Estimates, from a fitted model

compound | ML-estimated fundamental band gap [electronvolts]
K$_{0.8}$Na$_{0.2}$YS$_2$ 3.93
SnPb$_{1.53}$Mn$_{0.47}$Se$_3$ 0.53
VPS4 1.35
CaPd(IO$_3$)$_4$ 1.94
CsNb$_6$PbCl$_{18}$ 1.14
Ca$_3$Nb$_2$NiO$_9$ 3.16
BaCdGeTe$_4$ 1.26
Sr0.96Ba0.04PbO3 1.82
CdPrCoS$_3$ 1.22
Sr0.15Ba0.85Te 3.11
ErCsTe$_2$ 2.42
Ba$_3$Sb$_2$Se$_7$ 1.42
Sr2NiSO6 4.07
Ag$_{0.97}$Na$_{0.03}$F$_2$ 1.97
GaAs0.9Sb0.1 (space group F-43m) 1.13
YGaTe$_3$ 0.84
S$_{0.95}$Mo$_{0.05}$O$_3$ 3.34
Al$_{0.77}$Ga$_{0.23}$Sb 1.36
hexagonal Sm$_3$NiSc$_{0.02}$Al$_{0.98}$S$_7$ (space group P6$_3$) 1.77
Sm$_3$W(ClS$_2$)$_3$ 2.06
KLi$_{0.4}$Na$_{1.6}$Sb 1.18
Se$_3$Ag$_3$Bi 1.16
K2Sb 0.76
Ca3Cu2Cl0.4I1.6O4 1.80
RbBaCl$_3$ 7.57
RbCuGeSe$_3$ 1.45
Cs$_3$Sb$_{0.56}$Bi$_{1.44}$Cl$_9$ 2.89
Na$_6$Tl$_2$Sn$_7$O$_{18}$ 3.33
CuHgSO 1.22
CeYO3 (space group Pnma) 3.03
Ce$_2$Nb$_3$Zn$_6$Br$_3$N$_{10}$ 2.22
Ca6SeS5 4.22